Machine-learning estimates, not calculations

Compound & Functional & Interface separation energy [J m-2] \\
\hline
P63/mmc BN(0001) on P4/nmm BaZrN2(001) & surrogate r2SCAN+rVV10 & 0.4 \\
hexagonal Re (10-10) deposited on tetragonal Hf$_{2}$Si (001) & surrogate r2SCAN+rVV10 & 5.1 \\